Machine-learning estimates, not calculations

Compound	Method	Remark	Result
hexagonal WS$_{2}$(0001)/PbFCl-type CaHBr(001)	estimated r²SCAN+rVV10	-	work per unit area to separate the interface into two free surfaces 0.22 J m-2
antiperovskite Ti$_{3}$AlN(111)/tetragonal TaO$_{2}$(101)	estimated r²SCAN+rVV10	-	work per unit area to separate the interface into two free surfaces 3.68 J m-2
L12 ThRh$_{3}$(111)/tetragonal BaCu$_{2}$O$_{2}$(100)	estimated r²SCAN+rVV10	this method failed a lab check: work of separation	work per unit area to separate the interface into two free surfaces 2.02 J m-2
hexagonal MoN(10-10)/cubic SrMg(100)	estimated r²SCAN+rVV10	-	work per unit area to separate the interface into two free surfaces 2.27 J m-2
L21 Co$_{2}$FeAl(110)/cubic LaH$_{2}$(110)	estimated r²SCAN+rVV10	-	work per unit area to separate the interface into two free surfaces 2.08 J m-2
tetragonal NbAs(103)/fcc Cu(100)	estimated r²SCAN+rVV10	-	work per unit area to separate the interface into two free surfaces 2.36 J m-2
hexagonal Ni$_{3}$N(0001)/rhombohedral Pt$_{3}$Te$_{4}$(0001)	estimated r²SCAN+rVV10	-	work per unit area to separate the interface into two free surfaces 2.12 J m-2
Pm-3n Mo3Ge(110) on F-43m BeS(110)	estimated r²SCAN+rVV10	this method failed a lab check: work of separation	work per unit area to separate the interface into two free surfaces 1.77 J m-2
Tl(0001)/GaN(11−20) interface	estimated r²SCAN+rVV10	this method failed its lab check	reversible work per unit area to separate the interface into two free surfaces 0.81 J m-2
hexagonal Pt$_{2}$B(0001)/cubic TmAu(111)	estimated r²SCAN+rVV10	-	work per unit area to separate the interface into two free surfaces 3.6 J m-2
hexagonal Ti$_{5}$Si$_{3}$(10-10)/ferroelectric orthorhombic HfO$_{2}$(110)	estimated r²SCAN+rVV10	this method failed a lab check: work of separation	work per unit area to separate the interface into two free surfaces 3.13 J m-2
Pm-3m Cu3Au(111) on Fd-3m YNi2(111)	estimated r²SCAN+rVV10	-	work per unit area to separate the interface into two free surfaces 3.63 J m-2
tetragonal CuGaS$_{2}$(110)/cubic Rb$_{2}$PbCl$_{6}$(110)	estimated r²SCAN+rVV10	-	work per unit area to separate the interface into two free surfaces 0.38 J m-2
bcc Na(110)/C40 TaGe$_{2}$(0001)	estimated r²SCAN+rVV10	-	work per unit area to separate the interface into two free surfaces 1.17 J m-2
I4/m Nb4N5(001) on Cmcm CaSO4(010)	estimated r²SCAN+rVV10	this method failed a lab check: work of separation	work per unit area to separate the interface into two free surfaces 0.95 J m-2
cubic ZrMo$_{2}$(111)/rhombohedral SmSI(0001)	estimated r²SCAN+rVV10	this method failed a lab check: work of separation	work per unit area to separate the interface into two free surfaces 0.92 J m-2